All results below come from a machine-learned surrogate that estimates what the named method would give; none is a calculation or measurement. Some random noise has been added.

System: the Ba_Sn–Na_i complex in rutile SnO2 (P4_2/mnm); functional: surrogate DFT-HSE06; pair binding energy for neutral pair from neutral constituents (energy cost of separating the pair): about 3.9 eV.
The short answer is that the surrogate r2SCAN+rVV10 relaxed work of adhesion for Al₃Sc (111) deposited over sulfur at an areal density of 10.1 nm^-2 on Ta₂C (0001) (anti-CdI2 structure) (remark: this method has passed no lab check, and failed one on pairs that react) is 1.4 J/m².
Surrogate DFT-HSE06 | the (Ti(i) + H(i)) complex in indium phosphide (InP) | pair binding energy (neutral defects, isolated defects minus complex) | 1.9 eV
For reference, the surrogate DFT-HSE06 binding energy (energy released on pairing) for neutral pair from neutral constituents for a La_{Ga}-Sn_{Ga} pair in zinc blende GaAs (F-43m, #216) is 0.7 eV.
In surrogate r2SCAN+rVV10, the relaxed separation work associated with ThO₂ (111) (fluorite structure) coated with Bi (0001), with 1.2e15 atoms/cm² of boron at the boundary (remark: this method failed a lab check: a work of adhesion's change between two substrates) is 0.8 J/m².
The surrogate DFT-HSE06 result for the binding energy (positive if they attract) (between neutral defects) of the (Sb(Ti)–Ru(Ti)) defect complex in rutile (TiO₂) is 2.7 eV.
As for an interstitial gold atom at the plane of contact between HfSi and SiGe (110) (remark: an idealized interface), the segregation energy (minimum dopant energy over interface sites minus its energy within the semiconductor) with surrogate DFT-r2SCAN comes out at -2.8 eV.
The surrogate r2SCAN+rVV10 data give the relaxed work of separation for MoSi₂ (110) (molybdenum disilicide structure) covered first with 0.71 ML of nitrogen and then with Bi (0001) (remark: this method has passed no lab check, and failed one on pairs that react) as about 0.6 J/m².
For reference, the surrogate DFT-r2SCAN bulk-to-interface segregation energy for Ti₃Cu₄ on Ge (100) with the chlorine interstitial at the interface (remark: an idealized interface) is -2.6 eV.
Method: surrogate DFT-r2SCAN; property: segregation energy; structure: tellurium on the Ge sublattice in the interfacial region of Sn/Ge (111) (remark: an idealized interface); value: -2.0 eV.
Within the surrogate r2SCAN+rVV10 approximation, the work of separation for the interface between CuAu (101) and Ta₂C (011̄1) (anti-CdI2 structure) containing nitrogen impurities at 1.9e14 cm⁻² (remark: this method has passed no lab check, and failed one on pairs that react) takes the value about 2.70 J/m².
[surrogate DFT-HSE06] The binding energy (neutral pair from neutral constituents, > 0 is attractive) for the Cr-vacancy pair (Cr$_{Ge}$–v$_{Ge}$) in zinc-blende SiGe (F$\bar{4}$3m, ordered mixed crystal) is 1.7 eV.
For W (110) on TiC (110) (rock salt structure) with a sheet density of 6.9e14 fluorine atoms per cm² between them (remark: this method has passed no lab check, and failed one on pairs that react), the surrogate r2SCAN+rVV10 relaxed film-substrate work of separation is about 1.3 J/m².
The short answer is that the surrogate DFT-r2SCAN relaxed work of separation (cost per unit area of detaching the film, with the impurity on the more favourable face) for Pt (001) on MgO (110) (rock salt structure) with 6.0e14 carbon atoms per square centimetre between them (remark: not checked against measurements) is 1.50 J/m².
Modelling interstitial Ni complexed with a vacant Ge site (Ni_{i}–Va_{Ge}) in zinc-blende SiGe (ordered mixed crystal) with surrogate DFT-HSE06, one finds that the association energy (positive = bound) for neutral defects is 2.9 eV.
Surrogate r2SCAN+rVV10 relaxed interfacial work of separation for a film of Ag (111) on TaB (101) (CrB structure) with sulfur at an areal density of 4.2 nm^-2 at the interface (remark: this method has passed no lab check, and failed one on pairs that react): 1.0 J/m².
Modelling the Ga(Si)–Cᵢ center in zinc blende SiGe (F4̄3m, modeled as an ordered alloy) with surrogate DFT-HSE06, one finds that the complex binding energy (neutral pair from neutral constituents, positive = bound) is 1.1 eV.
The surrogate DFT-r2SCAN number for the relaxed work of separation (cost per unit area of detaching the film, with the impurity on the more favourable face) of Ag (111) on Al₂O₃ (0001) (corundum structure) with carbon at 0.58 monolayer coverage between them (remark: not checked against measurements) is 0.7 J/m².
